Machine-learning estimates, not calculations

Ti (10$\bar{1}$1) (P6$_{3}$/mmc) deposited on NaInS$_{2}$ (10$\bar{1}$4) (R$\bar{3}$m) / ML-estimated r2SCAN+rVV10 (remark: this method failed a lab check: work of separation) / interfacial work of separation 2.83 J/m2